CdO6WZn2 (R3, #146), at 300 K
functional: ML-DFT-r2SCAN
κ_ph: 2.3 W/(m K)